Learned estimates of DFT results for real and hypothetical materials.

Calculations on Ru5Si3 (I4/m) with ML-DFT-r2SCAN yield an estimated band gap of 0.0 eV.
With ML-r2SCAN+rVV10, we obtain for monoclinic ZrTaTe₄ (No. 12) an estimated band gap of 0.0 eV.